A fitted model's guesses for materials that may not exist (not calculations).

Calculations on Na2SnH2F8 (C2/m) with ML-HSE06 hybrid DFT yield an estimated band gap Eg of 7.75 eV. Calculations on migration of the sulfur interstitial in FeAl2Se3S (P1) (path: the easiest) with ML-HSE06 on a learned potential's paths yield an Em of 0.72 eV.